Estimates for ideal, clean interfaces

Task: estimate the estimated r²SCAN+rVV10 result for NdGa2(0001) [P6/mmm] deposited on SrO(100) [Fm-3m] (remark: this method failed a lab check: work of separation).
Answer: work of separation 1.07 J/m2

Q: What does estimated r²SCAN+rVV10 give for YCo5(10-10) [P6/mmm] deposited on V(100) [Im-3m]?
A: The work of separation is 5.29 J/m2.

Task: estimate the estimated r²SCAN+rVV10 result for I23 Bi12GeO20(100) on P4/mbm KAlF4(001).
Answer: work of separation 0.33 J/m2

Task: estimate the estimated r²SCAN+rVV10 result for NdSe(100) [Fm-3m] deposited on BaSnO3(100) [Pm-3m] (remark: this method failed a lab check: work of separation).
Answer: work of separation 2.82 J/m2

Q: What does estimated r²SCAN+rVV10 give for Zr2InN(10-10) [P63/mmc] deposited on GaSe(0001) [P-6m2] (remark: this method failed a lab check: work of separation)?
A: The work of separation is 0.62 J/m2.

Task: estimate the estimated r²SCAN+rVV10 result for Mo3Ge(100) [Pm-3n] deposited on SmRh(100) [Pm-3m].
Answer: work of separation 4.91 J/m2

Task: estimate the estimated r²SCAN+rVV10 result for AgBr(100) [Fm-3m] deposited on CaGeN2(001) [I-42d].
Answer: work of separation 0.93 J/m2

Q: What does estimated r²SCAN+rVV10 give for NdB6(111) [Pm-3m] deposited on In(101) [I4/mmm]?
A: The work of separation is 1.05 J/m2.

Task: estimate the estimated r²SCAN+rVV10 result for Amm2 BaTiO3(100) on P63/mmc InGaO3(0001).
Answer: work of separation 1.21 J/m2

Task: estimate the estimated r²SCAN+rVV10 result for SiGe(110) [F-43m] deposited on TiNb3O6(10-11) [R-3].
Answer: work of separation 1.59 J/m2

Task: estimate the estimated r²SCAN+rVV10 result for Zr5Te6(11-20) [P-3m1] deposited on Au(110) [Fm-3m].
Answer: work of separation 2.02 J/m2

Task: estimate the estimated r²SCAN+rVV10 result for YCu5(10-10) [P6/mmm] deposited on W(100) [Im-3m].
Answer: work of separation 4.27 J/m2

Task: estimate the estimated r²SCAN+rVV10 result for Mg(10-10) [P63/mmc] deposited on Cu2HgSiSe4(110) [Pmn21] (remark: this method failed a lab check: work of separation).
Answer: work of separation 0.98 J/m2

Task: estimate the estimated r²SCAN+rVV10 result for LaPt2(111) [Fd-3m] deposited on CoPt(001) [P4/mmm].
Answer: work of separation 3.56 J/m2

Q: What does estimated r²SCAN+rVV10 give for YAg(111) [Pm-3m] deposited on Zr3O(0001) [R-3c]?
A: The work of separation is 2.78 J/m2.

Task: estimate the estimated r²SCAN+rVV10 result for LiPd(0001) [P-6m2] deposited on Cu(100) [Fm-3m].
Answer: work of separation 3.08 J/m2

Task: estimate the estimated r²SCAN+rVV10 result for NbIr(110) [P4/mmm] deposited on ErAuSn(110) [F-43m] (remark: this method failed a lab check: work of separation).
Answer: work of separation 3.32 J/m2

Task: estimate the estimated r²SCAN+rVV10 result for P-4m2 Si3Ge(110) [diamond structure (100)] on I41/a CaZnF4(001).
Answer: work of separation 1.24 J/m2

Task: estimate the estimated r²SCAN+rVV10 result for PdCu3(110) [Pm-3m] deposited on CdS(110) [F-43m] (remark: this method failed a lab check: work of separation).
Answer: work of separation 1.53 J/m2

Task: estimate the estimated r²SCAN+rVV10 result for Cmcm FeAl6(111) on P63/mmc Mg(0001).
Answer: work of separation 1.5 J/m2

Task: estimate the estimated r²SCAN+rVV10 result for TaAs2(20-1) [C2/m] deposited on LaRh(010) [Cmcm].
Answer: work of separation 2.15 J/m2

Task: estimate the estimated r²SCAN+rVV10 result for YPt3(111) [Pm-3m] deposited on Al(111) [Fm-3m].
Answer: work of separation 3.53 J/m2

Q: What does estimated r²SCAN+rVV10 give for In(110) [I4/mmm] deposited on CoSn(20-21) [P6/mmm]?
A: The work of separation is 1.78 J/m2.

Q: What does estimated r²SCAN+rVV10 give for Cmcm CrB(010) on Fd-3m MgSc2S4(100) (remark: this method failed a lab check: work of separation)?
A: The work of separation is 1.43 J/m2.